formula & symmetry & theory & shear modulus [GPa] \\
\hline
ordered Li$_{3}$Al$_{0.25}$Ga$_{0.75}$ZnPt$_{3}$Au & I$\bar{4}$, no. 82 & ML-r2SCAN & 41.0 \\
Ge$_{2}$ZrZn$_{3}$ & P4/mmm, no. 123 & ML-r2SCAN & 37.4 \\
Cs$_{2}$Rb$_{7}$As$_{3}$ & R3m, no. 160 & ML-r2SCAN+rVV10 & 5.8 \\
Y2Co3IrP4 & P-4m2 & ML-r2SCAN+rVV10 & 97 \\
Ho$_{3}$PaGaPt$_{3}$ & Pmma, no. 51 & ML-r2SCAN & 38.1 \\
ScGePd$_{2}$ & P4/mmm, no. 123 & ML-r2SCAN & 34.8 \\
Ba$_{2}$Ti$_{4}$VO$_{12}$ & P$\bar{1}$, no. 2 & ML-r2SCAN+U & 47.7 \\
HfTaRe & P4/nmm & ML-r2SCAN & 86 \\
NaLi$_{12}$Ni$_{4}$CuN$_{6}$ & P$\bar{3}$m1, no. 164 & ML-r2SCAN & 41.6 \\
Pm$_{3}$Nb$_{3}$Tl$_{2}$C$_{2}$ & R$\bar{3}$m, no. 166 & ML-r2SCAN & 62 \\
Ta$_{5}$Cu$_{6}$Ir$_{4}$Rh$_{5}$ & Amm2, no. 38 & ML-r2SCAN & 104 \\
Ni3CuZn2 & R-3 & ML-r2SCAN & 64 \\